Estimates for ideal, clean interfaces

Task: estimate the surrogate r2SCAN+rVV10 result for P63/mmc K3Sb(0001) on P-3m1 TiS2(0001).
Answer: separation work 0.81 J/m^2

Q: What does surrogate r2SCAN+rVV10 give for rhombohedral NiS(10$\bar{1}$1)/tetragonal SnO$_2$(101) (remark: this method failed a lab check: work of separation)?
A: The separation work is 1.29 J/m^2.

Q: What does surrogate r2SCAN+rVV10 give for cubic Nb$_3$Sn(110)/fcc Pt(110)?
A: The separation work is 6.17 J/m^2.

Q: What does surrogate r2SCAN+rVV10 give for orthorhombic YGe(001)/cubic BaSnO$_3$(100) (remark: this method failed a lab check: work of separation)?
A: The separation work is 2.49 J/m^2.

Task: estimate the surrogate r2SCAN+rVV10 result for L21 Co$_2$MnGe(110)/α-Al(111).
Answer: separation work 3.38 J/m^2

Task: estimate the surrogate r2SCAN+rVV10 result for cubic Pd$_3$Sn(100)/α-W(100).
Answer: separation work 4.67 J/m^2

Task: estimate the surrogate r2SCAN+rVV10 result for cubic TmAu(100)/hexagonal Cr$_2$AlC(0001).
Answer: separation work 3.51 J/m^2

Task: estimate the surrogate r2SCAN+rVV10 result for orthorhombic NiSi(001)/hexagonal ZrB$_2$(11$\bar{2}$0).
Answer: separation work 3.73 J/m^2

Task: estimate the surrogate r2SCAN+rVV10 result for delafossite PtCoO$_2$(0001)/cubic SrTl(111).
Answer: separation work 3.48 J/m^2

Task: estimate the surrogate r2SCAN+rVV10 result for perovskite GdScO$_3$(100)/orthorhombic BaSiO$_3$(001).
Answer: separation work 1.18 J/m^2

Q: What does surrogate r2SCAN+rVV10 give for P6/mmm NbAu2(10-10) on Fm-3m Rb2O(100) (remark: this method failed a lab check: work of separation)?
A: The separation work is 0.81 J/m^2.

Q: What does surrogate r2SCAN+rVV10 give for A15 Nb$_3$Au(100)/M'-GdTaO$_4$(001) (remark: this method failed a lab check: work of separation)?
A: The separation work is 2.5 J/m^2.